Surrogate-model predictions

* monoclinic HfO2, nearest-neighbor pair of interstitial cobalt and indium in place of one hafnium atom: ML-estimated HSE06 binding energy for In_Hf(-1) + Co_i(+1) → In_Hf–Co_i(0) 0.47 eV
* 4H-CSi, vanadium hopping between interstitial positions, q=-1: ML-estimated HSE migration barrier 2.85 eV